Surrogate-model predictions

At the estimated HSE06 level, a nearest-neighbor F_O–Fe_i pair in hafnia (space group Pca21, orthorhombic) shows an E_bind (Fermi energy at the conduction band edge, energy cost of separating the pair) of 0.89 eV.
According to ML-HSE06, a nearest-neighbor Zn_Ge–H_i pair in zinc blende Si0.5Ge0.5 (space group F-43m, cubic) (alloy in an ordered configuration) has an E_bind (Fermi energy at the conduction band edge, energy cost of separating the pair) of 0 eV.
At the ML-HSE06 level, a nearest-neighbor Fe_B–Ti_B pair in h-boron nitride (space group P63/mmc, hexagonal) shows an E_bind (neutral defects, energy cost of separating the pair) of 1.33 eV.
At the estimated HSE06 level, a nearest-neighbor Fe_Si–Mn_i pair in diamond cubic silicon (space group Fd-3m, cubic) shows an E_bind (Fe_Si^× + Mn_i^•• → (Fe_Si–Mn_i)^••, energy cost of separating the pair) of 0.67 eV.
According to estimated HSE06, a nearest-neighbor Si_In–Li_i pair in CuAu-I ordered In0.5Ga0.5As (space group P-4m2, tetragonal) (alloy in an ordered configuration) has an E_bind (Si_In^• + Li_i^• → (Si_In–Li_i)^••, energy cost of separating the pair) of -0.4 eV.
According to estimated HSE06, I on N's site next to interstitial Na in wurtzite AlN (space group P63mc) has an E_bind (I_N^× + Na_i^• → (I_N–Na_i)^•, energy cost of separating the pair) of 0.61 eV.
At the surrogate HSE06 level, a nearest-neighbor Ge_Si–P_Si pair in α-quartz silica (space group P3221, trigonal) shows an E_bind (Fermi energy at the conduction band edge, energy cost of separating the pair) of 0.53 eV.
At the ML-predicted HSE06 level, a nearest-neighbor Al_Zn–Cd_Zn pair in wurtzite zinc oxide shows an E_bind (neutral defects, energy cost of separating the pair) of 0.09 eV.